Estimated by a model fitted to DFT

cubic Laves phase ScNi$_{2}$(110) grown on α-Co$_{2}$Si(100) | ML-estimated r2SCAN+rVV10 | work of separation: 4.9 J/m²